Estimated by a model fitted to DFT

| Formula | Space group | Case | Functional | Remark | Result |
|---|---|---|---|---|---|
| wurtzite GaN | P63mc | interstitial H next to interstitial Mn | ML-predicted HSE06 | - | binding energy (positive if they attract) (H_i(+1) + Mn_i(0) → H_i–Mn_i(+1)) 0.86 eV |
| BN | F-43m | Fe on B's site next to interstitial Co | ML-estimated HSE06 | shallow levels aren't counted | transition level above valence band (+1/0) 3.03 eV |
| 4H-SiC | P63mc | B on C's site next to Sc on C's site | ML-HSE06 | shallow levels aren't counted | transition level above valence band (-1/-2) 2.49 eV |
| Al2O3 | C2/m | Ag migration by the interstitial mechanism, θ-phase, charge +2 | estimated r2SCAN | - | migration barrier 0.47 eV |